These notes report only estimates from a machine-learned model of what the named methods would give, not calculations or measurements. Some random noise has been added.

ML-estimated HSE06 binding energy (positive if they attract) (between neutral defects) for a nearest-neighbor Li_Cd–V_Cd pair in zinc-blende cadmium telluride: 0.01 eV.
Going by ML-estimated HSE06, the complex binding energy for neutral pair from neutral constituents (isolated defects minus complex) for a vacancy–calcium defect pair (VLa–CaLa) in hexagonal lanthanum sesquioxide (#164) should be about -0.88 eV.
Checked the ML-estimated r²SCAN work of separation (relaxed separated slabs minus the joined interface, per unit area, with the impurity on its preferred side) for an overlayer of Au(001) on WO3(001) with a sheet density of 1.3e15 B atoms per cm² at the buried interface (remark: not checked against measurements) and got 0.9 J/m².
In the ML-estimated r²SCAN description of the Zn(0001)-on-β-gallia-structured Ga2O3(100) interface carrying 8.5 atoms of Ti per square nanometre (remark: not checked against measurements), the relaxed separation work is 1.7 J/m².
Property: relaxed separation energy per unit area; system: W(110) on LaAlO3(10-14) with N at a coverage of 0.83 ML between them (remark: this method failed a lab check: a work of adhesion's change between two substrates); ML-estimated r2SCAN+rVV10 value: 0.86 J/m².
According to ML-estimated HSE06, the binding energy (positive if bound) for neutral defects for the vacancy–Ag complex (Va<sub>Si</sub>–Ag<sub>Si</sub>) in diamond cubic Si equals 2.5 eV.
The short answer is that the ML-estimated HSE06 E_bind for neutral pair from neutral constituents (> 0 is attractive) for a pair made of C incorporated on the Ge sublattice and Y incorporated on the Ge sublattice in rutile germanium dioxide is about 1.23 eV.
When a tantalum–nickel defect pair (Taᵢ–Ni_Si) in zinc-blende Si₀.₅Ge₀.₅ (ordered alloy structure) is treated with ML-estimated HSE06, the binding energy (positive if they attract) (between neutral defects) is about 2.5 eV.
With exchange and correlation described by ML-estimated HSE06, the pair binding energy (energy cost of separating the pair) for neutral defects for the complex formed by carbon incorporated on the oxygen sublattice and yttrium incorporated on the tin sublattice in α-SnO is about 0.0 eV.
Result for a monovacancy with one In and one Sn substituted in its first shell in diamond-cubic Ge (Fd-3m) (remark: all defects neutral), ML-estimated HSE06 level, total cluster binding energy: 1.7 eV.
The pairing energy (neutral defects, energy cost of separating the pair) for a calcium–platinum defect pair (Ca_Zr–Ptᵢ) in HfZrO₄ (hafnium zirconium oxide) (Pc, ordered alloy), according to ML-estimated HSE06, is 5.3 eV.
In the ML-estimated HSE06 description of the complex formed by substitutional Te on the O site and Cl at an interstitial site in fluorite CeO2, the pair binding energy for neutral defects (energy cost of separating the pair) is about 0.6 eV.
Here the pair binding energy (neutral pair from neutral constituents, positive if bound) for the La_Si–Al_Ge complex in zinc-blende SiGe (an ordered alloy) is given by ML-estimated HSE06 as about 1.03 eV.
